ML-r²SCAN+rVV10 with HSE06 band edges predicts that Li at the Zn position in ZnCd<sub>2</sub>Se<sub>2</sub>S (Cmc2<sub>1</sub>) (remark: further charges may be stable) has a (0/-1) CTL above the VBM of 0.15 eV.
ML-DD-RSH-CAM predicts that C on O's site in NaLi3GeO4 (I41/a) (remark: further charges may be stable) has a (0/-1) CTL above the VBM of 6.17 eV.